Surrogate-model predictions

When Ti(0001)/B-ended MgB2(0001) is calculated with ML-estimated r2SCAN+rVV10 (remark: this method has passed no lab check, and failed one on pairs that react), the interface separation energy is 8 J/m².